# Predictions of a model fitted to DFT for known or invented materials (not simulated directly)

Crystal  Symmetry  Case  Theory  Remark  Result
Sb in the Co matrix (T = 400 K)  -  -  ML-r²SCAN  -  ΔG_seg at grain boundaries -0.70 eV
Mg3Rh3Zn2B  P-62m  -  ML-r²SCAN  -  formation energy per atom -0.45 eV atom⁻¹
ZrTe3 on a Si (100) substrate  -  -  ML-r²SCAN with HSE06 band edges  this method failed a lab check  n-type barrier height 0.33 eV
CeO₂  P2₁/c, No. 14  substitutional Fe impurity at the Ce site  ML-PBE0  further charges may be stable  donor level (+/0) above E_v 0.74 eV